Estimates, from a fitted model

For each compound: ML-estimated hardness [GPa]; ML-estimated thermal conductivity [W/(m K)]; ML-estimated heat of formation [eV/atom]
Ni4Ge2Ir2C: 6.3, 8.2, -0.20
Co0.16Zn1.84Mn3O8: 9.1, 4.21, -1.9
CsKO2: 1.36, 0.91, -1.3
Ba3Ga2Ge3O12: 7.0, 2.98, -2.6
Mo2YbB6: 22.3, 27.7, -0.57
B3In5S12: 2.81, 1.56, -0.64
Mn6Ga5: 4.83, 11.1, -0.19
VTiZrMgHf: 3.93, 5.2, -0.06
PtSn0.6375Ge0.2125Sb0.12Bi0.035: 5.7, 13.6, -0.51
hexagonal Os2Ni (P6/mmm): 5.5, 48.8, 0.10
Er0.94Yb0.06HfB4: 16.4, 51, -0.9
hexagonal Ta1.12Ti1.88Al0.77C2 (P63/mmc): 6.0, 23.3, -0.8
YCo: 2.63, 13.9, -0.17
Sn2Ni5Hf: 5.3, 11.5, -0.45
Gd3Co0.1Ni1.9: 2.43, 4.28, -0.30
C4Fe4Ge: 12.4, 8.7, 0.14
InTa4C3: 6.1, 23.0, -0.62
SmCr0.558Ge3Mo0.372: 5.3, 2.89, -0.50
tetragonal K0.8Na0.2Ag2PS4 (I-42m): 1.64, 0.50, -0.59
orthorhombic Y0.1Hf0.9Si2 (Cmcm): 9.9, 18.7, -0.61
cobalt digermanide: 6.7, 33.5, -0.14
PrO6: 2.73, 1.46, -1.2
Ti0.79Zr0.21Te: 3.44, 2.91, -0.8
CuLaSrS3: 2.65, 1.30, -2.0
Ta0.98Re0.02: 1.56, 43.6, -0.04
AlZrY2C2: 7.0, 14.0, -0.67
BaNb5Si2: 8.7, 9.3, -0.39
Pt0.88Ni0.12: 1.27, 53, 0.00
La3B4: 8.0, 15.0, -0.47
cubic Zr8C7 (P4332): 20.9, 34.9, -1.0
Cr2YbSi2: 7.3, 7.0, -0.46
Ta0.29Fe2.71: 6.9, 17.2, -0.04